Machine-learning estimates, not calculations

According to surrogate r2SCAN+rVV10, AgMg(110) on Li2O(111) (antifluorite structure) (remark: this method failed a lab check: a work of adhesion's change between two substrates) has a work of separation W_sep of 0.55 J m⁻².
At the surrogate r2SCAN+rVV10 level, Pt₂Si₃(0001) [P6₃/mmc] on top of Ca₄P₂O(101) [I4/mmm] (remark: this method failed a lab check: work of separation) shows a work of separation W_sep of 1.67 J m⁻².
At the surrogate r2SCAN+rVV10 level, PdSb₂(110) [Pa-3] on top of AgAlSe₂(101) [I-42d] (remark: this method failed a lab check: work of separation) shows a work of separation W_sep of 0.96 J m⁻².
At the surrogate r2SCAN+rVV10 level, ZnO₂H₂(001) [P2₁2₁2₁] on top of SiO₂(001) [I-42d] shows a work of separation W_sep of 2.9 J m⁻².
According to surrogate r2SCAN+rVV10, SrS₂(112) [I4/mcm] on top of SrHfO₃(010) [Pnma] has a work of separation W_sep of 1.19 J m⁻².
According to surrogate r2SCAN+rVV10, Fm-3m Ag(111) on Pm-3m TmAu(111) has a work of separation W_sep of 2.2 J m⁻².
According to surrogate r2SCAN+rVV10, Fm-3m InTe(111) on R-3m NaYS2(0001) (remark: this method failed a lab check: work of separation) has a work of separation W_sep of 0.37 J m⁻².
At the surrogate r2SCAN+rVV10 level, LaMg₂(100) [Fd-3m] on top of PbS(100) [Fm-3m] (remark: this method failed a lab check: work of separation) shows a work of separation W_sep of 1.5 J m⁻².
According to surrogate r2SCAN+rVV10, LuPd(111) [Pm-3m] on top of Pd₃Sn(111) [Pm-3m] has a work of separation W_sep of 2.88 J m⁻².
According to surrogate r2SCAN+rVV10, Au(110) [Fm-3m] on top of Zr₅Te₆(10-11) [P-3m1] has a work of separation W_sep of 1.62 J m⁻².
According to surrogate r2SCAN+rVV10, ZrGe₂(010) [Cmcm] on top of BiTi₈O₇(010) [Cmmm] has a work of separation W_sep of 2.02 J m⁻².
At the surrogate r2SCAN+rVV10 level, Ti₉Se₂(010) [Pbam] on top of NaErS₂(10-11) [R-3m] (remark: this method failed a lab check: work of separation) shows a work of separation W_sep of 1.49 J m⁻².
According to surrogate r2SCAN+rVV10, Ti₅Si₃(10-10) [P6₃/mcm] on top of NbN(100) [Fm-3m] has a work of separation W_sep of 3.58 J m⁻².
According to surrogate r2SCAN+rVV10, Nb₃Au(110) [Pm-3n] on top of SrAl₄O₇(001) [C2/c] (remark: this method failed a lab check: work of separation) has a work of separation W_sep of 2.34 J m⁻².
At the surrogate r2SCAN+rVV10 level, Pt₂Si(100) [I4/mmm] on top of PbTiO₃(100) [P4mm] (remark: this method failed a lab check: work of separation) shows a work of separation W_sep of 1.25 J m⁻².
At the surrogate r2SCAN+rVV10 level, Pd(001) on TiSi(110) (FeB structure) (remark: this method has passed no lab check, and failed one on pairs that react) shows a work of separation W_sep of 4.12 J m⁻².
At the surrogate r2SCAN+rVV10 level, Cr₃C(011) [Pnma] on top of HfB₁₂(100) [Fm-3m] shows a work of separation W_sep of 5.16 J m⁻².
At the surrogate r2SCAN+rVV10 level, IrO₂(101) [P4₂/mnm] on top of SrMg₂As₂(0001) [P-3m1] (remark: this method failed a lab check: work of separation) shows a work of separation W_sep of 1.64 J m⁻².
At the surrogate r2SCAN+rVV10 level, Ni₃Sn₄(100) [C2/m] on top of NiS(11-20) [R3m] shows a work of separation W_sep of 1.99 J m⁻².
According to surrogate r2SCAN+rVV10, P-3m1 SrMg2As2(0001) on F-43m GaP(100) has a work of separation W_sep of 1.22 J m⁻².
At the surrogate r2SCAN+rVV10 level, R-3m LiCoO2(0001) on Pm-3m PbTiO3(100) shows a work of separation W_sep of 1.58 J m⁻².
According to surrogate r2SCAN+rVV10, ZrRh₃(110) [Pm-3m] on top of MgAg(110) [Pm-3m] has a work of separation W_sep of 3.3 J m⁻².
According to surrogate r2SCAN+rVV10, Pm-3m RuAl(100) on Fm-3m Co2FeAl(100) has a work of separation W_sep of 4.58 J m⁻².
According to surrogate r2SCAN+rVV10, CaO₂(001) [I4/mmm] on top of K₃OI(100) [Pm-3m] has a work of separation W_sep of 0.81 J m⁻².